Estimated by a model fitted to DFT

Compound, Method, Remark, Work per unit area to separate the interface into two free surfaces [J m-2]
rutile IrO2(101) on a cubic TaN(100) substrate, ML-estimated r2SCAN+rVV10, -, 4.26
NaCl-type ThGe(100) on an orthorhombic KCuO2(010) substrate, ML-estimated r2SCAN+rVV10, this method failed a lab check: work of separation, 1.86